Surrogate-model predictions for real and hypothetical materials (not simulated directly).

We ran ML-r2SCAN+rVV10 on the (001) tetragonal CdAg₂SiTe₄ surface [I4̄2m, no. 121] (from the bulk band edges) and found that its ionization potential (IP) is 4.82 eV.
We ran ML-r²SCAN on the (1-12) surface of NaIn(SeO4)2 [P-1] (from the bulk band edges) and found that its ionization potential (IP) is 8.54 eV.
We ran ML-HSE06 on a (110)-oriented surface of orthorhombic CaY₂S₄ (calcium yttrium sulfide) [Cmcm, no. 63] (from the bulk band edges) and found that its ionization potential (IP) is 6.40 eV.
When the (100) surface of ZnAl4Fe2O10 [P21/c] (from the bulk band edges) is calculated with ML-HSE06, the ionization potential (IP) is 7.19 eV.
We ran ML-HSE06 on the (010) orthorhombic Ag₂Se₃O₁₀ surface [Cmc2₁, no. 36] (from the bulk band edges) and found that its ionization potential (IP) is 8.64 eV.
We ran ML-r2SCAN+U on a (201̄)-oriented surface of monoclinic MnV₄O₁₂ (manganese vanadium oxide) [C2, no. 5] (from the bulk band edges) and found that its ionization potential (IP) is 9.16 eV.
We ran ML-HSE06 on the (101) tetragonal Sr₂SiWO₆ surface [I4/m, no. 87] (from the bulk band edges) and found that its ionization potential (IP) is 3.45 eV.
We ran ML-r2SCAN+rVV10 on the (001) surface of NdTaO4 [I41/a] (from the bulk band edges) (remark: 4f levels left out) and found that its ionization potential (IP) is 7.64 eV.
We ran ML-HSE06 on the (112̄0) rhombohedral Na₇SbO₆ surface [R3, no. 146] (from the bulk band edges) and found that its ionization potential (IP) is 4.16 eV.
We ran ML-r²SCAN on the (10-1) surface of KLi3Ge2O6 [P21] (from the bulk band edges) and found that its ionization potential (IP) is 6.04 eV.
We ran ML-r2SCAN+U on a (310)-oriented surface of tetragonal Mg₄VO₅ (magnesium vanadium oxide) [I4/m, no. 87] (from the bulk band edges) and found that its ionization potential (IP) is 2.36 eV.
When the (010) surface of Ca4Mg2Zr3O12 [Pnma] (from the bulk band edges) is calculated with ML-r²SCAN, the ionization potential (IP) is 5.49 eV.
When a (111)-oriented surface of cubic sodium bromide (NaBr) [Fm3̄m, no. 225] (from the bulk band edges) is calculated with ML-r²SCAN, the ionization potential (IP) is 6.60 eV.
When the (100) orthorhombic Mn₃SiO₄F₂ surface [Pnma, no. 62] (from the bulk band edges) is calculated with ML-HSE06, the ionization potential (IP) is 6.55 eV.
When the (011) surface of Cu2Zr2O5 [P21/c] (from the bulk band edges) is calculated with ML-HSE06, the ionization potential (IP) is 5.72 eV.
When the (001) surface of YRuS3 [Pnma] (from the bulk band edges) is calculated with ML-r²SCAN, the ionization potential (IP) is 5.25 eV.